A fitted model's guesses for possibly hypothetical materials (not simulated directly)

ML-r2SCAN run on ZrRhCu4 (F-43m), (311) surface finished: γ_surf = 2.0 J/m^2
ML-r2SCAN+rVV10 run on Cs2MgSnTeO3 (I-42m) finished: shear modulus = 17 GPa
ML-r2SCAN run on Al0.49Zr0.33Si0.18O1.75 glass (remark: a learned potential made the glass) finished: static relative permittivity ε_r = 12
ML-r2SCAN+rVV10 run on Rb3Al2Ag3Bi2Sb2 (P321) finished: K_0 = 29 GPa
ML-HSE06 run on Ba4B2As3PF2 (R3m), (0001) face, from the bulk band edges finished: E_vac − E_VBM = 3.4 eV
ML-r2SCAN run on ZrRu3 (Fm-3m) finished: mean linear CTE at room temperature = 8 ppm/K
ML-HSE06 run on Ag2HgSiSe4 (Pmn2_1), Co_Si (remark: further charges may be stable) finished: E(0/-1) - E_VBM = 0.2 eV
ML-BEEF-vdW, on RPBE's structures run on Ca2NiMoO6 (P1), (10-2) face finished: E_ads(S) from BEEF-vdW = 0.0 eV